Surrogate-model predictions

formula	functional	remark	result
antifluorite Ir₂P(100) covered by hexagonal TaB₂(101̄2)	ML-predicted r2SCAN+rVV10	-	work of interfacial separation 5.53 J/m²
monoclinic ZrO₂(111̄) covered by body-centered cubic Ta(100)	ML-predicted r2SCAN+rVV10	this method failed a lab check: work of separation	work of interfacial separation 2.46 J/m²
β-BeO₂H₂(011) covered by body-centered cubic Ta(111)	ML-predicted r2SCAN+rVV10	this method failed a lab check: work of separation	work of interfacial separation 1.3 J/m²
orthorhombic In₄Se₃(010) covered by cubic CsBr(110)	ML-predicted r2SCAN+rVV10	-	work of interfacial separation 0.21 J/m²
D0a Cu₃Al(100) covered by face-centered cubic Pt(110)	ML-predicted r2SCAN+rVV10	-	work of interfacial separation 4.23 J/m²
P213 CoSi(111) on P63/mmc Ti3AlC2(0001)	ML-predicted r2SCAN+rVV10	-	work of interfacial separation 5.01 J/m²
orthorhombic SrSi₆N₈(100) covered by cubic NaBr(100)	ML-predicted r2SCAN+rVV10	-	work of interfacial separation 0.64 J/m²
R-3m Sr2NI(0001) on P63mc CdS(0001)A	ML-predicted r2SCAN+rVV10	-	work of interfacial separation 1.05 J/m²
P-3m1 Ni2In3(01-11) on F-43m CdTe(100)	ML-predicted r2SCAN+rVV10	this method failed a lab check: work of separation	work of interfacial separation 0.93 J/m²
hexagonal ZrB₂(112̄0) covered by tetragonal TiAl₃(001)	ML-predicted r2SCAN+rVV10	-	work of interfacial separation 3.92 J/m²
cubic ZnSe(110) covered by antifluorite Rh₂P(110)	ML-predicted r2SCAN+rVV10	this method failed a lab check: work of separation	work of interfacial separation 1.54 J/m²
tetragonal Zr₂Ni(110) covered by face-centered cubic Al(111)	ML-predicted r2SCAN+rVV10	-	work of interfacial separation 3.22 J/m²
orthorhombic PdGe(011) covered by monoclinic Ir₄Si₅(001)	ML-predicted r2SCAN+rVV10	-	work of interfacial separation 2.86 J/m²
orthorhombic CaAg(111) covered by tetragonal CoSn₂(110)	ML-predicted r2SCAN+rVV10	-	work of interfacial separation 1.95 J/m²
orthorhombic FeB(001) covered by tetragonal MnPd(001)	ML-predicted r2SCAN+rVV10	-	work of interfacial separation 4.13 J/m²
Y(0001) deposited on Ta₂O₅(111) (B-type pentoxide type)	ML-predicted r2SCAN+rVV10	this method failed a lab check: a work of adhesion's change between two substrates	work of separation (WoS) 2.67 J/m²
tetragonal TlInSe₂(110) covered by D0a Cu₃Al(001)	ML-predicted r2SCAN+rVV10	this method failed a lab check: work of separation	work of interfacial separation 1.27 J/m²
Ba(110) deposited on TaN-terminated Ta₂N(1̄21̄1) (ε-Fe2N type)	ML-predicted r2SCAN+rVV10	this method has passed no lab check, and failed one on pairs that react	work of separation (WoS) 1.69 J/m²
Fd-3m YPt2(111) on P3121 GaPO4(0001)	ML-predicted r2SCAN+rVV10	this method failed a lab check: work of separation	work of interfacial separation 3.32 J/m²
P-6m2 TaN(10-10) on Cmcm YSi(010)	ML-predicted r2SCAN+rVV10	-	work of interfacial separation 2.24 J/m²
zircon-type ZrSiO₄(100) covered by orthorhombic KAuO₂(011)	ML-predicted r2SCAN+rVV10	-	work of interfacial separation 0.75 J/m²
rhombohedral Ba₃As₂O₈(0001) covered by monoclinic BiO₂(100)	ML-predicted r2SCAN+rVV10	-	work of interfacial separation 0.75 J/m²
half-Heusler ZrCoBi(110) covered by rhombohedral Sb₂Te₂Se(0001)	ML-predicted r2SCAN+rVV10	-	work of interfacial separation 0.91 J/m²
cubic MgAg(110) covered by cubic CoSi₂(111)	ML-predicted r2SCAN+rVV10	-	work of interfacial separation 2.26 J/m²
CuAu-I-type MnPt(001) covered by B2 ThTe(110)	ML-predicted r2SCAN+rVV10	-	work of interfacial separation 2.94 J/m²
Au(001) deposited on Y₂Si₂O₇(110) (thortveitite type)	ML-predicted r2SCAN+rVV10	this method failed a lab check: a work of adhesion's change between two substrates	work of separation (WoS) 0.73 J/m²
P4/mmm MnPd(110) on Ama2 Sr2SnS4(010)	ML-predicted r2SCAN+rVV10	this method failed a lab check: work of separation	work of interfacial separation 1.21 J/m²
hexagonal Zr(101̄0) covered by trigonal IrGe₄(101̄1)	ML-predicted r2SCAN+rVV10	-	work of interfacial separation 3.51 J/m²
cubic Rb₂PbCl₆(111) covered by orthorhombic ScSi(010)	ML-predicted r2SCAN+rVV10	this method failed a lab check: work of separation	work of interfacial separation 2.48 J/m²
cubic SrTiO₃(110) covered by AlB2-type ThNi₂(101̄1)	ML-predicted r2SCAN+rVV10	this method failed a lab check: work of separation	work of interfacial separation 1.66 J/m²
cubic InAs(100) covered by hexagonal MoTe₂(0001)	ML-predicted r2SCAN+rVV10	-	work of interfacial separation 0.33 J/m²
monoclinic AlNbO₄(001) covered by hexagonal close-packed Os(101̄1)	ML-predicted r2SCAN+rVV10	this method failed a lab check: work of separation	work of interfacial separation 1.51 J/m²